Estimated by a model fitted to DFT

crystal & symmetry & system & functional & result \\
\hline
cubic Y2O3 & Ia-3 & substitutional P on the O sublattice next to a Ta_Y substitution & ML-predicted HSE06 & binding energy (positive if they attract) (between neutral defects) 3.32 eV \\
2H-MoS2 & P63/mmc & interstitial C next to interstitial Cl & surrogate HSE06 & energy gain upon C_i(0) + Cl_i(-1) → C_i–Cl_i(-1) 1.46 eV \\
HfO2 & Pca21 & B substituting for Hf next to an Y_Hf substitution & ML-estimated HSE06 & binding energy of the complex formed via B_Hf(+2) + Y_Hf(0) → B_Hf–Y_Hf(+2) 1.18 eV \\
quartz (SiO2) & P3221 & P on Si's site next to interstitial H & estimated HSE06 & association energy for P_Si(+1) + H_i(+1) → P_Si–H_i(+2) -1.18 eV \\
zinc-blende SiGe & - & complex of an As_Si substitution and an I_Ge substitution, an ordered alloy & estimated HSE06 & binding energy in the neutral charge state 0.96 eV \\
wurtzite BeO & - & extra K atom between lattice sites in the first coordination shell of F on the O sublattice & estimated HSE06 & binding energy (positive if they attract) (Fermi level at mid-gap) -0.83 eV \\
rutile SnO2 & - & nearest-neighbour pair of substitutional La on the Sn site and Fe on the Sn sublattice & ML-estimated HSE06 & binding energy of the -1 complex 0.31 eV \\
α-Al2O3 & - & Y occupying one Al site and the Al_O substitutional defect side by side & ML-estimated HSE06 & complex binding energy with E_F at mid-gap 0.9 eV \\
anatase TiO2 & - & nearest-neighbour pair of Ca at a site normally held by Ti and Ca at a site normally held by Ti & ML-estimated HSE06 & energy gain upon Ca_Ti(0) + Ca_Ti(+1) → Ca_Ti–Ca_Ti(+1) 0.61 eV \\
4H-SiC & - & interstitial C as a nearest neighbour of a single F atom replacing C & surrogate HSE06 & complex binding energy, F_C(+1) + C_i(-2) → F_C–C_i(-1) 4.81 eV \\
cuprite (Cu2O) & - & first-neighbour pair formed by Li substituting for Cu and Y on the Cu sublattice & surrogate HSE06 & fixed-charge binding energy (q = 0) 0.18 eV \\
monoclinic ZrO2 & - & Ge_Zr-Si_Zr complex & ML-estimated HSE06 & pair binding energy at total charge +2 0.43 eV \\